monoclinic Hf15Ta10Ga6N13 [#11] by ML-r²SCAN -> T_D 414 K
monoclinic BaAlSbTe4 [#11] by ML-r²SCAN+rVV10 -> T_D 141 K
tetragonal BeHgSi2As4 [#82] by ML-r²SCAN -> T_D 348 K
tetragonal CuAgZnBe [#99] by ML-r²SCAN -> T_D 335 K
cubic Y8HoIn6TePd [#198] by ML-r²SCAN+rVV10 -> T_D 235 K
orthorhombic In2Te2Se [#44] by ML-r²SCAN+rVV10 -> T_D 160 K
monoclinic K3In2(PO4)3 [#15] by ML-r²SCAN -> T_D 444 K
trigonal SrCaCoSbMo2O12 [#149] by ML-r²SCAN+U -> T_D 392 K
cubic ScAg2Bi [#229] by ML-r²SCAN -> T_D 180 K
orthorhombic Ca13As2Rh2Au [#42] by ML-r²SCAN+rVV10 -> T_D 237 K
monoclinic NH4Y(SO4)2·H2O [#14] by ML-r²SCAN -> T_D 458 K
monoclinic V2B2O5 [#14] by ML-r²SCAN+U -> T_D 621 K